Estimates from a network trained on simulations for real and hypothetical materials.

Compound  Method  Remark  n-SBH [eV]
NiSi2(110)/PtTe2 monolayer contact  ML-r2SCAN+rVV10 with HSE06 band edges  this method failed a lab check  0.80
monolayer MoTe2 on Ti(10-11)  ML-r2SCAN+rVV10 with HSE06 band edges  this method failed a lab check  0.67
Pb(111)/PbI2 monolayer contact  ML-r2SCAN+rVV10 with HSE06 band edges  this method failed a lab check  -0.30
monolayer ZrNCl on TiS2  ML-r2SCAN+rVV10 with HSE06 band edges  this method failed a lab check  1.37
monolayer α-In2Se3 (tetrahedral In down) on ZrTe2  ML-r2SCAN+rVV10 with HSE06 band edges  this method failed a lab check  1.02
NbSe2/WSe2 monolayer contact  ML-r2SCAN+rVV10 with HSE06 band edges  this method failed a lab check  1.85
Td-WTe2/SnSe2 monolayer contact  ML-r2SCAN+rVV10 with HSE06 band edges  this method failed a lab check  0.21
Au(100)/BiOI monolayer contact  ML-r2SCAN+rVV10 with HSE06 band edges  this method failed a lab check  -0.31
monolayer BiOCl on TiN(110)  ML-r2SCAN+rVV10 with HSE06 band edges  this method failed a lab check  -0.41
monolayer BiOBr on AuIn2(111)  ML-r2SCAN+rVV10 with HSE06 band edges  this method failed a lab check  -0.41
monolayer PtSe2 on NiTe2  ML-r2SCAN+rVV10 with HSE06 band edges  this method failed a lab check  0.68
Os(0001)/BiOI monolayer contact  ML-r2SCAN+rVV10 with HSE06 band edges  this method failed a lab check  -0.50
Ir(111)/BiOBr monolayer contact  ML-r2SCAN+rVV10 with HSE06 band edges  this method failed a lab check  0.02
Nb2CS2/MoSi2N4 monolayer contact  ML-r2SCAN+rVV10 with HSE06 band edges  this method failed a lab check  1.90
monolayer GeS on HfTe2  ML-r2SCAN+rVV10 with HSE06 band edges  this method failed a lab check  1.72
Pt(110)/SnS2 monolayer contact  ML-r2SCAN+rVV10 with HSE06 band edges  this method failed a lab check  0.34
VN(100)/GaS monolayer contact  ML-r2SCAN+rVV10 with HSE06 band edges  this method failed a lab check  0.40
Nb(100)/SnSe2 monolayer contact  ML-r2SCAN+rVV10 with HSE06 band edges  this method failed a lab check  0.29
monolayer Sb2Te3 on Cu3Au(111)  ML-r2SCAN+rVV10 with HSE06 band edges  this method failed a lab check  -0.26
Tl(0001)/phosphorene monolayer contact  ML-r2SCAN+rVV10 with HSE06 band edges  this method failed a lab check  0.29
Bi(01-12)/Bi2Te3 monolayer contact  ML-r2SCAN+rVV10 with HSE06 band edges  this method failed a lab check  -0.65
monolayer PdSe2 on TaN(110)  ML-r2SCAN+rVV10 with HSE06 band edges  this method failed a lab check  1.19
Sn(100)/GaS monolayer contact  ML-r2SCAN+rVV10 with HSE06 band edges  this method failed a lab check  0.67
monolayer SnS on RhTe2  ML-r2SCAN+rVV10 with HSE06 band edges  this method failed a lab check  1.53